Values estimated by a neural network for real and hypothetical materials (not calculations):

Formula & Space group & System & Method & Isotopically pure lattice thermal conductivity [W/m-K] \\
\hline
Ba5 Mg1 Np1 O13 Ta2 & P-1 & calculated at 300 K & ML-r²SCAN & 2.88 \\